Surrogate-model predictions (not calculations).

ML-r²SCAN run on Sm2Al3Si2N3O19 (space group P-1, triclinic) finished: average linear thermal expansivity at room temperature = 7.4 10⁻⁶/K
ML-r²SCAN run on Na4AlIn3Se6S2 (space group P1, triclinic) finished: average linear thermal expansivity at room temperature = 15.7 10⁻⁶/K